Estimates, from a fitted model

For each compound: ML-estimated band gap [eV]; ML-estimated thermal conductivity [W/(cm K)]; ML-estimated bulk modulus K [GPa]
Bi2Te0.02Se2.98, 0.33, 0.012, 40
Ag₂Al₂GeSe₆, 2.25, 0.0050, 40
Pd0.9Ba0.1O, 0.40, 0.053, 190
Lu₀.₈₇Sm₀.₁₃PO₄, 8.36, 0.062, 160
TaTlCuSe3, 0.86, 0.0072, 37
P₄H₆C₃O₃, 3.53, 0.031, 10
Xe₀.₈Er₀.₂, 4.48, 0.042, 7.8
SrGeSnS5, 2.47, 0.010, 35
Er₂Sc₂Cr₂C₃N₁₂, 2.19, 0.046, 130
Sr₃Bi₃O₈Br, 2.98, 0.010, 52
Li₂AgBiI₄.₀₃Br₁.₉₇, 1.94, 0.0030, 20
palladium aluminum copper sulfide Pd₁.₇₇Al₀.₂₃CuS₃.₅, 0.62, 0.032, 100
NaAgAs₂S₄, 2.22, 0.0075, 22
Be₃Na₂S₈Sn₂, 2.80, 0.019, 31
SiAgBS₄, 3.37, 0.014, 46
lanthanum gadolinium osmium oxide La₀.₀₅Gd₀.₉₅OsO₄, 0.71, 0.033, 160